Output of a DFT surrogate for materials that may not exist:

At the ML-G0W0 with spin-orbit coupling level, Li18Y3ScN10 in P-1 shows an estimated electronic band gap of 3.39 eV. At the ML-DD-RSH-CAM with spin-orbit coupling level, calcium silicon nitride in P2_12_12_1 shows an estimated electronic band gap of 5.65 eV. At the ML-hybrid DFT (HSE06) level, F8Pd2Ru in C2/m shows an estimated electronic band gap of 2.41 eV. According to ML-hybrid DFT (HSE06), AsC3F8N3 in C2/c has an estimated electronic band gap of 6.35 eV. At the ML-hybrid DFT (HSE06) level, AsIn8P7 in F-43m shows an estimated electronic band gap of 1.26 eV. At the ML-hybrid DFT (HSE06) level, Mo7N8Zr in P3m1 shows an estimated electronic band gap of 0.00 eV. At the ML-hybrid DFT (HSE06) level, HfLaO6Sr2 in C2/m shows an estimated electronic band gap of 0.00 eV. At the ML-hybrid DFT (HSE06) level, carbon nitride in Cm shows an estimated electronic band gap of 4.41 eV. According to ML-DD-RSH-CAM with spin-orbit coupling, AlCu2GaSe5Zn in P1 has an estimated electronic band gap of 2.24 eV. At the ML-hybrid DFT (HSE06) level, C9H15Br3O6Se in P-1 shows an estimated electronic band gap of 4.35 eV. According to ML-DD-RSH-CAM with spin-orbit coupling, Ba3SnO5 in I4/mcm has an estimated electronic band gap of 4.66 eV. At the ML-hybrid DFT (HSE06) level, Ni12O41Sc18 in Cm shows an estimated electronic band gap of 1.60 eV. At the ML-hybrid DFT (HSE06) level, Pd8Se15Te in R3 shows an estimated electronic band gap of 0.00 eV. At the ML-hybrid DFT (HSE06) level, AlFInIr in F-43m shows an estimated electronic band gap of 0.00 eV. At the ML-hybrid DFT (HSE06) level, Ca3O13P4 in R3 shows an estimated electronic band gap of 7.33 eV. According to ML-DD-r²SCANH with spin-orbit coupling, Mo2SiO5 in R-3c has an estimated electronic band gap of 2.92 eV. At the ML-G0W0 with spin-orbit coupling level, Ca3Cd16HgS15Se5 in Pna2_1 shows an estimated electronic band gap of 2.29 eV. According to ML-hybrid DFT (HSE06), C3H10Cl2N2O4 in P-1 has an estimated electronic band gap of 6.65 eV. According to ML-evGW0, ClF2NbO in P-42_1m has an estimated electronic band gap of 6.30 eV. At the ML-hybrid DFT (HSE06) level, CrF14Mg2Rb3V in P-3m1 shows an estimated electronic band gap of 3.22 eV. At the ML-G0W0 with spin-orbit coupling level, CdRbSe7Tl4V in C2/c shows an estimated electronic band gap of 1.82 eV. At the ML-hybrid DFT (HSE06) level, InMo5N7 in F-43m shows an estimated electronic band gap of 0.00 eV. According to ML-hybrid DFT (HSE06), H3La2Sb in P-3m1 has an estimated electronic band gap of 1.09 eV. At the ML-DD-r²SCANH with spin-orbit coupling level, BaCuSF in P-1 shows an estimated electronic band gap of 3.07 eV.